ML-HSE06 with spin–orbit coupling predicts that Si0.0625Ge0.875Sn0.0625/InP on Si0.5Ge0.5(001) has a predicted Eg(first layer) of 0.6 eV.

ML-HSE06 with spin–orbit coupling gives the Si0.03125Ge0.96875/Si0.8125Ge0.1875 heterojunction, (001) orientation, at the in-plane lattice constant of Si0.625Ge0.375 a predicted Eg(first layer) of 0.6 eV.

ML-HSE06 with spin–orbit coupling gives AlAs0.6875P0.3125/Al0.6875Ga0.3125As0.625Sb0.375 on GaAs(110) a predicted Eg(first layer) of 2.0 eV.

ML-HSE06 with spin–orbit coupling predicts that the Cd0.9375Mg0.0625S0.875Te0.125/Zn0.1875Cd0.8125S0.375Se0.625 heterojunction, (001) orientation, at the in-plane lattice constant of ZnS0.125Te0.875 has a predicted Eg(first layer) of 1.7 eV.